Formula	Symmetry	System	Theory	Defect formation energy E_form of a closely spaced antisite pair [eV]
CaPd5	P6/mmm	interchange of one Pd atom and one Ca atom, charge: 0	ML-r2SCAN	2.5
TmZn2	Imma	Zn and Tm on each other's sites, charge: 0	ML-r2SCAN	2.7
MnCu2	Pnma	Mn and Cu on each other's sites, charge: 0	ML-r2SCAN	0.3
LaOF	P4/nmm	F and O on each other's sites, charge: 0	ML-r2SCAN	0.5
Hf3Al3C5	P63/mmc	interchange of one Al atom and one Hf atom, charge: 0	ML-r2SCAN	3.2
ordered Mg0.25Cd0.75	P63/mmc	interchange of one Cd atom and one Mg atom, charge: 0	ML-r2SCAN	0.2
GeCu2TeO6	C2/c	interchange of one Ge atom and one Cu atom, charge: 0	ML-r2SCAN	1.7
Ba10TiGe3O18	Fm-3m	interchange of one Ti atom and one Ba atom, charge: 0	ML-r2SCAN	3.7